Estimates for ideal, clean interfaces

[estimated r2SCAN+rVV10] YZn(100) [Pm-3m]/FeAl6(001) [Cmcm] stack: W_sep = 2.84 J/m²